Rough figures, taken from calculations and perturbed at random

crystal & space group & system & functional & remark & result \\
\hline
3C-CSi & - & carbon vacancy defect next to a silicon vacancy defect (v_C–v_Si) & approximate HSE06 & v_Si can rearrange into a lower defect & pair binding energy (energy cost of separating the pair) for (v_C–v_Si)′ formed from v_C^× + v_Si′ 4.01 eV \\
monoclinic HfO2 & - & barium at the hafnium position next to sulfur at the oxygen position (Ba_Hf–S_O) & approximate HSE06 & Ba_Hf–S_O(+4) may not be converged & transition level ε(+4/+2) measured from the VBM 1.63 eV \\
Si & Fd-3m & Pd migration by the interstitial mechanism, diamond-cubic, charge 0 & approximate r2SCAN & - & ΔEm for 3D migration 0.17 eV \\
sinoite (N2OSi2) & - & boron at the silicon position next to a nitrogen-on-oxygen antisite defect (B_Si–N_O) & approximate HSE06 & - & pair binding energy (energy cost of separating the pair) for (B_Si–N_O)^× formed from B_Si^× + N_O^× 1.36 eV \\
beta-Ga2O3 & C2/m, No. 12 & nitrogen at the oxygen position next to zirconium at the gallium position (N_O–Zr_Ga) & approximate HSE06 & N_O–Zr_Ga(+5) may not be converged; the host may rearrange around N_O–Zr_Ga(+5) & pair binding energy (energy cost of separating the pair) for (N_O–Zr_Ga)^••••• formed from N_O^•••• + Zr_Ga^• -2.27 eV \\
ordered ferroelectric Hf0.5Zr0.5O2 & - & Fe_i diffusion, triply positive, unpaired electrons: 1 & approximate r2SCAN & If the spin changes on the way, to 3 unpaired electrons, the barrier in r2SCAN in the smaller cell could be as low as 2.37 eV; If the spin changes on the way, to 5 unpaired electrons, the barrier in r2SCAN could be as low as 2.23 eV; If the spin changes on the way, to 5 unpaired electrons, the barrier in HSE06 could be as low as 2.06 eV & Em along [1 0 0] 2.9 eV \\
molybdenite (MoS2) & P6_3/mmc, No. 194 & selenium at the sulfur position next to titanium at the molybdenum position (Se_S–Ti_Mo) & approximate HSE06 & - & transition level ε(−1/−2) measured from the VBM 0.3 eV \\
alpha-Al2O3 & - & hafnium at the aluminum position next to zinc at the aluminum position (Hf_Al–Zn_Al) & approximate HSE06 & - & pair binding energy (energy cost of separating the pair) for (Hf_Al–Zn_Al)^× formed from Hf_Al^• + Zn_Al′ 0.63 eV \\
hexagonal La2O3 & P-3m1, No. 164 & fluorine at the oxygen position next to germanium at the lanthanum position (F_O–Ge_La) & approximate HSE06 & - & transition level ε(+2/0) measured from the VBM 3.81 eV \\
cubic Sc2O3 & Ia-3 & Al on Sc's site next to Zr on Sc's site & approximate HSE06 & - & transition level ε(+1/0) measured from the VBM 4.63 eV \\
baddeleyite (O2Zr) & - & niobium at the zirconium position next to yttrium at the zirconium position (Nb_Zr–Y_Zr) & approximate HSE06 & - & pair binding energy (energy cost of separating the pair) for neutral pair from neutral constituents 3.97 eV \\
2H-Se2W & P6_3/mmc, No. 194 & oxygen at the selenium position next to a tungsten vacancy defect (O_Se–v_W) & approximate HSE06 & - & pair binding energy (energy cost of separating the pair) for (O_Se–v_W)′′′ formed from O_Se^× + v_W′′′ 0.64 eV \\
In2O3 & Ia-3 & La migration by the interstitial mechanism, bixbyite, charge +3 & approximate r2SCAN & - & ΔEm for 3D migration 1.97 eV \\
zinc-blende InP & F-43m, No. 216 & nitrogen at the phosphorus position next to oxygen at the phosphorus position (N_P–O_P) & approximate HSE06 & - & pair binding energy (energy cost of separating the pair) for (N_P–O_P)^× formed from N_P^× + O_P^× -0.14 eV \\
wurtzite OZn & - & nitrogen at the oxygen position next to a native zinc interstitial (N_O–Zn_i) & approximate HSE06 & - & transition level ε(+2/+1) measured from the VBM 0.36 eV \\
alpha-quartz O2Si & - & carbon at the silicon position next to an oxygen vacancy defect (C_Si–v_O) & approximate HSE06 & C_Si–v_O(0) may not be converged; C_Si–v_O(0) has rearranged away from the named sites & pair binding energy (energy cost of separating the pair) for EF at midgap 0.41 eV \\